Machine-learning estimates, not calculations

| crystal | method | remark | result |
|---|---|---|---|
| orthorhombic PtGeSe(010) deposited on cubic ScNiSb(100) | ML-predicted r2SCAN+rVV10 | - | work of separation per unit area 1.9 J/m² |
| rhombohedral Bi(011̄5) deposited on orthorhombic FeB(001) | ML-predicted r2SCAN+rVV10 | - | work of separation per unit area 1.5 J/m² |
| Ca-terminated CaZrO₃(010)/CoAl(110) interface | ML-predicted r2SCAN+rVV10 | this method failed a lab check: a work of adhesion's change between two substrates | interface separation energy 1 J/m² |
| β-TeO₃(011̄2) deposited on cubic ZrO₂(111) | ML-predicted r2SCAN+rVV10 | - | work of separation per unit area 1.3 J/m² |